Estimated by a model fitted to DFT

* zincblende GaP [F-43m], Ti–Si defect pair (Ti_Ga–Si_Ga): surrogate hybrid DFT (HSE06) binding energy (Si_Ga^+1 + Ti_Ga^0 → (Si_Ga-Ti_Ga)^+1, positive if bound) 0.06 eV
* 2H-AlN, W–B defect pair (W_Al–B_Al): ML-predicted hybrid DFT (HSE06) (remark: shallow levels aren't counted) E(+1/0) - E_VBM 3.91 eV
* α-Al2O3, F–Al defect pair (F_i–Al_i): ML-hybrid DFT (HSE06) (remark: shallow levels aren't counted) E(0/-2) - E_VBM 8.05 eV
* rutile SnO2 [P42/mnm], Sn–Si defect pair (Sn_i–Si_Sn): surrogate hybrid DFT (HSE06) (remark: shallow levels aren't counted) E_CBM - E(+4/+2) 1 eV
* anatase TiO2 [I41/amd], Li–As defect pair (Li_Ti–As_O): estimated hybrid DFT (HSE06) binding energy (EF at midgap, positive if bound) 3.27 eV
* BN [F-43m], vacancy–Mn defect pair (V_B–Mn_B): surrogate hybrid DFT (HSE06) binding energy (EF at the VBM, positive if bound) 1.27 eV
* cubic Sc2O3 [Ia-3], Zn–W defect pair (Zn_Sc–W_Sc): surrogate hybrid DFT (HSE06) (remark: shallow levels aren't counted) E_CBM - E(+1/0) 2.3 eV
* diamond cubic Si [Fd-3m], Ag on Si's site next to Te on Si's site: surrogate hybrid DFT (HSE06) (remark: shallow levels aren't counted) E_CBM - E(+1/0) 0.73 eV
* 3C-SiC [F-43m], vacancy-mediated Au diffusion on the C sublattice, q=-1: ML-DFT (r2SCAN) migration barrier 5.5 eV
* HfZrO4 (hafnium zirconium oxide) [Pc], W–Cu defect pair (W_Hf–Cu_Zr), an ordered alloy: ML-hybrid DFT (HSE06) (remark: shallow levels aren't counted) E(+1/0) - E_VBM 1.43 eV
* Si2N2O [Cmc21], Cu on Si's site next to interstitial K: ML-predicted hybrid DFT (HSE06) (remark: shallow levels aren't counted) E(-1/-2) - E_VBM 3.11 eV
* alpha-quartz SiO2 [P3221], O–Fe defect pair (O_i–Fe_i): ML-predicted hybrid DFT (HSE06) binding energy (Fe_i^+1 + O_i^-1 → (Fe_i-O_i)^0, positive if bound) 3.11 eV
* beta-Si3N4, O–I defect pair (O_i–I_N): ML-predicted hybrid DFT (HSE06) binding energy (I_N^+2 + O_i^0 → (I_N-O_i)^+2, positive if bound) 0.7 eV
* diamond (C), vacancy–Ti defect pair (V_C–Ti_C): ML-predicted hybrid DFT (HSE06) binding energy (EF at midgap, positive if bound) 7.52 eV
* bcc W [Im-3m], vacancy-mediated F diffusion on the W sublattice: estimated DFT (r2SCAN) migration barrier 1.51 eV
* zincblende GaAs, Li–Cu defect pair (Li_Ga–Cu_Ga): ML-predicted hybrid DFT (HSE06) binding energy (neutral pair from neutral constituents, positive if bound) 0.44 eV
* tetragonal SrTiO3, K–Ge defect pair (K_i–Ge_Sr): surrogate hybrid DFT (HSE06) binding energy (Ge_Sr^+2 + K_i^+1 → (Ge_Sr-K_i)^+3, positive if bound) 0.32 eV
* fluorite-type CaF2 [Fm-3m], Ge diffusing interstitially, q=+4: surrogate DFT (r2SCAN) migration barrier 2.33 eV
* orthorhombic YF3 [Pnma], Au diffusing interstitially, q=+3: estimated DFT (r2SCAN) migration barrier 1.94 eV
* InGaZnO4 [P2/m], interstitial H next to interstitial Mn, an ordered alloy: ML-hybrid DFT (HSE06) (remark: shallow levels aren't counted) E_CBM - E(+2/+1) 0.59 eV
* alpha-SnO, C–Be defect pair (C_O–Be_Sn): ML-estimated hybrid DFT (HSE06) binding energy (EF at the VBM, positive if bound) 2.6 eV
* zincblende ZnSe [F-43m], S diffusing interstitially, q=0: ML-predicted DFT (r2SCAN) migration barrier 0.66 eV
* hcp Ru [P63/mmc], vacancy-mediated Se diffusion on the Ru sublattice: surrogate DFT (r2SCAN) migration barrier 2.03 eV
* rhombohedral perovskite LaAlO3, Si–Mg defect pair (Si_Al–Mg_La): ML-predicted hybrid DFT (HSE06) (remark: shallow levels aren't counted) E(+1/0) - E_VBM 0.28 eV
* zircon-type HfSiO4, Cu–Be defect pair (Cu_Hf–Be_Si): ML-estimated hybrid DFT (HSE06) (remark: shallow levels aren't counted) E(-3/-4) - E_VBM 3.01 eV
* wurtzite GaN [P63mc], Mn–Mn defect pair (Mn_Ga–Mn_Ga): ML-predicted hybrid DFT (HSE06) binding energy (Mn_Ga^+1 + Mn_Ga^+1 → (Mn_Ga-Mn_Ga)^+2, positive if bound) 0.15 eV
* beta-Ga2O3 [C2/m], N on O's site next to Sc on Ga's site: ML-predicted hybrid DFT (HSE06) binding energy (N_O^+2 + Sc_Ga^0 → (N_O-Sc_Ga)^+2, positive if bound) -0.47 eV
* monoclinic HfO2 [P21/c], Sc on Hf's site next to Ta on Hf's site: ML-hybrid DFT (HSE06) (remark: shallow levels aren't counted) E(0/-1) - E_VBM 4.79 eV
* rocksalt TiN [Fm-3m], vacancy-mediated Zr diffusion on the N sublattice: ML-predicted DFT (r2SCAN) migration barrier 3.74 eV
* diamond-cubic Ge [Fd-3m], vacancy-mediated Mo diffusion on the Ge sublattice, q=+1: surrogate hybrid DFT (HSE06) migration barrier 1.46 eV
* hexagonal La2O3 [P-3m1], Sc on La's site next to Ti on La's site: ML-estimated hybrid DFT (HSE06) binding energy (neutral pair from neutral constituents, positive if bound) 0.14 eV
* rutile GeO2 [P42/mnm], Fe diffusing interstitially, q=+2: ML-hybrid DFT (HSE06) migration barrier 0.8 eV